interface between Pb(001) and Mo-terminated tungsten carbide-structured MoC(0001)
functional: ML-r2SCAN+rVV10
remark: this method failed a lab check
ideal work of separation: 2.28 J/m^2

Cd(0001) on Y2SiO5(001) (X2 oxyorthosilicate structure)
functional: ML-r2SCAN+rVV10
remark: this method failed a lab check
ideal work of separation: 0.68 J/m^2

interface between Co(0001) and Sn-terminated 211 MAX-structured Zr2SnC(0001)
functional: ML-r2SCAN+rVV10
remark: this method failed a lab check
ideal work of separation: 3.08 J/m^2

interface between Rh(111) and C40-structured VSi2(11−21)
functional: ML-r2SCAN+rVV10
remark: this method failed a lab check
ideal work of separation: 4.93 J/m^2